Within ML-r2SCAN + SOC, triclinic Ge12H26Cl2N6O12Pd in No. 2 is found to have a valence spin splitting coefficient α of 0.0000 eV Å.
Within ML-r2SCAN, hexagonal MgPd2Al3 in No. 191 is found to have a cohesive energy of 4.04 eV/atom.
Within ML-r2SCAN, orthorhombic Ca2PtRh2 in No. 71 is found to have an elastic constant (C66) of 54.8 GPa.
Within ML-r2SCAN, tetragonal Sr24ZnAg4Pd3 in No. 139 is found to have a cohesive energy of 2.33 eV/atom.
tetragonal Sr2MgIn9 in No. 123 was studied in ML-r2SCAN, where its colour CIELAB (L*) equals 93.1.
Within ML-r2SCAN, orthorhombic Sc2InGeS5 in No. 36 is found to have a Poisson ratio of 0.276.
Within ML-r2SCAN, orthorhombic Yb(MoO3)Cl in No. 62 (calculated at 300 K) is found to have a lattice thermal conductivity (c) of 2.29 W/(m K).
Within ML-r2SCAN, a neutral sodium vacancy in orthorhombic NaSn2Te3 in No. 63 is found to have a change of the net moment by a vacancy of 0.001 μB.
monoclinic Ni8As2Si in No. 12 was studied in ML-r2SCAN, where its reflectance (650 nm) equals 57.2 %.
Within ML-r2SCAN with HSE06 band edges, Se on As's site in VRuAs in F-43m (in the growth that favours it most) (remark: further charges may be stable) is found to have a formation energy with Fermi level at valence band top (charge 0) of 1.73 eV.
Within ML-r2SCAN, cubic Ta6Cu6NiSn3Pd in No. 200 is found to have a size of the spin polarisation at Fermi level of 3.6 %.
tetragonal Ba3YMg2In4Rh5 in No. 107 was studied in ML-r2SCAN, where its absorption of a small sphere in water (400 to 700 nm) equals 21.6 μm²/μm³.